Approximate values from a learned model for known or invented materials:

Within ML-r2SCAN+rVV10, Nb2B3 (010) with an Au (111) overlayer, coincidence cell 2 (remark: this method failed a lab check) is found to have a work of separation of 3.57 J/m². Bi2MgO6 (110) with a Cu2SiS3 (010) overlayer was studied in ML-r2SCAN+rVV10 (remark: this method failed a lab check), where its work of separation equals 2.15 J/m². Within ML-r2SCAN+rVV10, TiTe2 (0001) with a SiC (110) (F-43m) overlayer (remark: this method failed a lab check) is found to have a work of separation of 0.50 J/m². Ta2C (0001) with a WC (10-10) overlayer was studied in ML-r2SCAN+rVV10 (remark: this method failed a lab check), where its work of separation equals 6.38 J/m².